Surrogate-model predictions

NaHoS2 (0001) [R-3m] with a PtTe2 (0001) [P-3m1] overlayer
functional: ML-predicted r2SCAN+rVV10
remark: this method failed a lab check: work of separation
work of separation: 0.3 J/m²

Au (100) [Fm-3m] with an Ir (110) [Fm-3m] overlayer
functional: ML-predicted r2SCAN+rVV10
work of separation: 3.4 J/m²

PtGe (001) [Pnma] with an Er (0001) [P6_3/mmc] overlayer
functional: ML-predicted r2SCAN+rVV10
work of separation: 3.7 J/m²

Tl (0001) coating on CaTiO3 (100)
functional: ML-predicted r2SCAN+rVV10
remark: this method failed a lab check: a work of adhesion's change between two substrates
work of separation: 0.5 J/m²

Y2BiO2 (103) [I4/mmm] with an Ag (100) [Fm-3m] overlayer
functional: ML-predicted r2SCAN+rVV10
work of separation: 1.3 J/m²

Fd-3m ZrW2(110) on F-43m AlSb(110)
functional: ML-predicted r2SCAN+rVV10
remark: this method failed a lab check: work of separation
work of separation: 2.9 J/m²

TiN (001) coating on Pd2Si (0001)
functional: ML-predicted r2SCAN+rVV10
remark: this method has passed no lab check, and failed one on pairs that react
work of separation: 2 J/m²

Pb2ZrTiO6 (100) [I4mm] [perovskite (110)] with a SrMg (110) [Pm-3m] overlayer
functional: ML-predicted r2SCAN+rVV10
remark: this method failed a lab check: work of separation
work of separation: 2.3 J/m²

ZrTe (11-20) [P-6m2] with a CrB (010) [Cmcm] overlayer
functional: ML-predicted r2SCAN+rVV10
work of separation: 2.7 J/m²

Al (111) coating on NbSi2 (0001)
functional: ML-predicted r2SCAN+rVV10
remark: this method has passed no lab check, and failed one on pairs that react
work of separation: 2.7 J/m²

Rb2Se (111) [Fm-3m] with a Pt2Ge (11-21) [P-62m] overlayer
functional: ML-predicted r2SCAN+rVV10
remark: this method failed a lab check: work of separation
work of separation: 0.6 J/m²

Ga (010) coating on OsO2 (101)
functional: ML-predicted r2SCAN+rVV10
remark: this method has passed no lab check, and failed one on pairs that react
work of separation: 2.2 J/m²